Output of a DFT surrogate for known or invented materials.

Within ML-r2SCAN with HSE06's shift, non-crystalline (PbO)₀.₅₇(TeO₂)₀.₄₃ (remark: a learned potential made the glass; this method failed a lab check) is found to have a predicted band gap energy by the Tauc method of 3.3 eV. non-crystalline (Nb₂O₅)₀.₈(Ta₂O₅)₀.₂ was studied in ML-r2SCAN with HSE06's shift (remark: a learned potential made the glass; this method failed a lab check), where its predicted band gap energy by the Tauc method equals 4.2 eV. non-crystalline (PbO)₀.₇₂₆(Lu₂O₃)₀.₂₇₄ was studied in ML-r2SCAN with HSE06's shift (remark: a learned potential made the glass; this method failed a lab check), where its predicted band gap energy by the Tauc method equals 2.8 eV. Within ML-r2SCAN with HSE06's shift, non-crystalline (HfO₂)₀.₇₄₃(WO₃)₀.₂₀₉(La₂O₃)₀.₀₂₆(Ta₂O₅)₀.₀₂₁ (remark: a learned potential made the glass; this method failed a lab check) is found to have a predicted band gap energy by the Tauc method of 4.2 eV. Within ML-r2SCAN with HSE06's shift, non-crystalline (Na₂O)₀.₉₂₃(GeO₂)₀.₀₇₇ (remark: a learned potential made the glass; this method failed a lab check) is found to have a predicted band gap energy by the Tauc method of 2.8 eV. non-crystalline Ge₃₆As₄₀Se₂₄ was studied in ML-r2SCAN with HSE06's shift (remark: a learned potential made the glass; this method failed a lab check), where its predicted band gap energy by the Tauc method equals 0.7 eV. Within ML-r2SCAN with HSE06's shift, non-crystalline Ge₃₂Sb₉Te₁₆Se₄₃ (remark: a learned potential made the glass; this method failed a lab check) is found to have a predicted band gap energy by the Tauc method of 1.0 eV. Within ML-r2SCAN with HSE06's shift, amorphous Te66Ba26Mg8 oxide (remark: a learned potential made the glass; this method failed a lab check) is found to have a predicted band gap energy by the Tauc method of 3.8 eV. Within ML-r2SCAN with HSE06's shift, non-crystalline As₁₃Te₄₆S₄₁ (remark: a learned potential made the glass; this method failed a lab check) is found to have a predicted band gap energy by the Tauc method of 0.8 eV. amorphous Cr43Si38B19 oxide was studied in ML-r2SCAN with HSE06's shift (remark: a learned potential made the glass; this method failed a lab check), where its predicted band gap energy by the Tauc method equals 4.2 eV. Within ML-r2SCAN with HSE06's shift, amorphous Hf51Co28Al21 oxide (remark: a learned potential made the glass; this method failed a lab check) is found to have a predicted band gap energy by the Tauc method of 4.4 eV. non-crystalline Y₁₂Sb₁₀Te₇₈ was studied in ML-r2SCAN with HSE06's shift (remark: a learned potential made the glass; this method failed a lab check), where its predicted band gap energy by the Tauc method equals 0.7 eV.